Machine-learning estimates for real and hypothetical materials (not first-principles results)

Within ML-DFT-r2SCAN, the SrCaBiN2(012) surface (Pmmm, #47) is found to have a surface energy of 0.42 J/m2.